Learned estimates of DFT results for materials that may not exist:

crystal, symmetry, case, method, remark, result
orthorhombic YCuS₂ (101)/tetragonal ZnSiAs₂ (101) interface, -, -, ML-r2SCAN+rVV10 with HSE06 band edges, -, hole barrier from the film into the substrate -0.93 eV
cubic CdTe, "F4̄3m, no. 216", Al_Te, ML-r2SCAN+rVV10 with HSE06 band edges, further charges may be stable, (0/-) CTL above the VBM 0.92 eV